# Neural-network predictions for known or invented materials (not simulated directly)

## bismuth germanium oxide glass (Ge/(Bi+Ge) = 0.18)
ML-r²SCAN+rVV10 results
remark: a learned potential made the glass
average cation CN: 5.02

## Sn$_2$ZnCdNa$_4$S$_8$ (No. 111)
ML-r²SCAN results
maximum longitudinal piezoelectric stress coefficient: 0.32 C/m2